Estimated by a model fitted to DFT

According to ML-r2SCAN+rVV10, Tl(0001) on TiO2-ended SrTiO3(001) (cubic perovskite structure) (remark: this method failed a lab check: a work of adhesion's change between two substrates) has an ideal work of separation of 0.7 J/m^2.
According to ML-r2SCAN+rVV10, V5Si3(101) grown on Nb2O5(001) (remark: this method failed a lab check: work of separation) has an ideal work of separation of 2.3 J/m^2.
According to ML-r2SCAN+rVV10, Co2FeAl(110) grown on Ag(100) has an ideal work of separation of 2.8 J/m^2.
At the ML-r2SCAN+rVV10 level, Nb(111) grown on Bi2Se3(0001) (remark: this method failed a lab check: work of separation) shows an ideal work of separation of 2.9 J/m^2.
According to ML-r2SCAN+rVV10, ZrIr3(100) grown on MnPt(101) has an ideal work of separation of 4.7 J/m^2.
According to ML-r2SCAN+rVV10, Nb3Sn(100) grown on Ni(100) has an ideal work of separation of 3.8 J/m^2.
According to ML-r2SCAN+rVV10, the NiSi(111)–Ta(110) interface (remark: this method has passed no lab check, and failed one on pairs that react) has an ideal work of separation of 4.4 J/m^2.
According to ML-r2SCAN+rVV10, Fd-3m LaPt2(110) on Fm-3m LiBr(100) (remark: this method failed a lab check: work of separation) has an ideal work of separation of 0.7 J/m^2.
According to ML-r2SCAN+rVV10, MgAg(110) grown on InGaSb2(001) [zincblende (100)] (remark: this method failed a lab check: work of separation) has an ideal work of separation of 1.1 J/m^2.
At the ML-r2SCAN+rVV10 level, P63/mcm Nb5N6(0001) on Im-3m Mo(111) shows an ideal work of separation of 3 J/m^2.
According to ML-r2SCAN+rVV10, TaC(100) grown on BeO2H2(001) (remark: this method failed a lab check: work of separation) has an ideal work of separation of 0.9 J/m^2.
According to ML-r2SCAN+rVV10, tetragonal HfO2(100) grown on ferroelectric orthorhombic ZrO2(110) has an ideal work of separation of 3.9 J/m^2.
According to ML-r2SCAN+rVV10, TiIr3(111) grown on MgAg(100) has an ideal work of separation of 3.1 J/m^2.
At the ML-r2SCAN+rVV10 level, PrN(100) grown on B6P(01-12) shows an ideal work of separation of 1.7 J/m^2.
According to ML-r2SCAN+rVV10, Ta4AlC3(0001) grown on Ti3Al(20-21) has an ideal work of separation of 4.7 J/m^2.
According to ML-r2SCAN+rVV10, Fm-3m Ni(100) on Pnma Pt2Ge3(201) has an ideal work of separation of 3.7 J/m^2.
At the ML-r2SCAN+rVV10 level, P4/nmm InBi(001) on Pnma ScAlO3(100) (remark: this method failed a lab check: work of separation) shows an ideal work of separation of 0.5 J/m^2.
At the ML-r2SCAN+rVV10 level, LiPb(11-20) grown on Tm(0001) shows an ideal work of separation of 1.9 J/m^2.
According to ML-r2SCAN+rVV10, Im-3m Fe(110) on I41/amd TbVO4(100) (remark: this method failed a lab check: work of separation) has an ideal work of separation of 1.4 J/m^2.
According to ML-r2SCAN+rVV10, Pm-3m NiAl(111) on C2/m CuAl(001) has an ideal work of separation of 3.4 J/m^2.
According to ML-r2SCAN+rVV10, SrS(100) grown on PtGeSe(010) has an ideal work of separation of 0.5 J/m^2.
According to ML-r2SCAN+rVV10, MgAl2O4(100) grown on orthorhombic CsPbBr3(010) has an ideal work of separation of 1.1 J/m^2.
According to ML-r2SCAN+rVV10, InGaAs2(112) [zincblende (110)] grown on tetragonal BaTiO3(110) has an ideal work of separation of 1.1 J/m^2.
According to ML-r2SCAN+rVV10, Rh2P(111) grown on Ca3GeO(110) (remark: this method failed a lab check: work of separation) has an ideal work of separation of 2.1 J/m^2.